AuIF6 (P21, monoclinic)
functional: ML-r2SCAN+rVV10
maximum phonon gap: 96 cm⁻¹

FeMnTeSe (R3m)
functional: ML-r2SCAN+rVV10
maximum phonon gap: 19 cm⁻¹

Sm6BaSi3B6O24F2 (P3m1, trigonal)
functional: ML-r2SCAN
maximum phonon gap: 110 cm⁻¹

HfCrLiS4 (Cm, monoclinic)
functional: ML-r2SCAN
maximum phonon gap: 0 cm⁻¹